Surrogate-model predictions for known or invented materials (not first-principles results):

When the (210) facet of RhLi₂Sb (F-43m) is calculated with ML-RPBE, the energy of adsorption of OH (GGA-RPBE) is -1.0 eV.

When a-Al₂₈.₂Si₈.₄Sc₃.₂O₅₃N₇.₂ is calculated with ML-r²SCAN (remark: a learned potential made the glass), the predicted electronic gap counting tail states is 3.6 eV.

When Ni2RhPt8 (C2/m) is calculated with ML-r²SCAN, the predicted energy gap is 0.0 eV.

When AlTlCrCo2F11 (Cm) is calculated with ML-r2SCAN+U+rVV10, the electron band mass is 10 m0.

We ran ML-r²SCAN on La2CrAu3Al4 (Cmmm) and found that its bulk modulus K is 95 GPa.

We ran ML-r²SCAN on SnGe₇O₁₆ (P2/m) and found that its αV/3 at room temperature is 5 ppm/K.

When the (112) surface of LiBi3O8 (Immm) is calculated with ML-r2SCAN+rVV10, the surface energy γ is 0.9 J/m².

When Sr3ScV4O12 (C2/c) is calculated with ML-HSE06, the predicted energy gap is 1.4 eV.

We ran ML-r²SCAN on the (100) facet of AlHfY₂N (P4/mmm) and found that its work function is 3.0 eV.

When GaAu₆Cu (I4/mmm) is calculated with ML-r²SCAN, the bulk modulus K is 147 GPa.

We ran ML-r²SCAN on V₃InAg₂Ca₂O₁₂ (Cc) and found that its high-frequency dielectric constant ε∞ is 4.2.

When Pu₂CeLi₃Se₆ (C2/m) is calculated with ML-r²SCAN, the modulus of elasticity in shear is 26 GPa.